Estimated by a model fitted to DFT

[ML-r²SCAN+rVV10] lead(II) oxide (001)–potassium(110) interface (remark: this method failed a lab check: a work of adhesion's change between two substrates): separation work = 0.32 J/m^2